Ag2WCl4F2 [C2/m]
functional: ML-r²SCAN+rVV10 shifted to the HSE06 gap
index of refraction n for 589 nm light: 2.08

NbNi3 on Si(110), with segregated P
functional: ML-r²SCAN with HSE06 band edges
remark: this method failed a lab check
p-type Schottky barrier: 0.69 eV

U3In2Ge15Pd [P4/mmm]
functional: ML-r2SCAN
volume-specific absorption cross-section σ<sub>abs</sub>/V of a small sphere in H₂O (400–700 nm): 9.8 μm²/μm³

RhSbS4 [P-1], at 300 K
functional: ML-r²SCAN+rVV10
lattice heat diffusivity: 5.7 mm²/s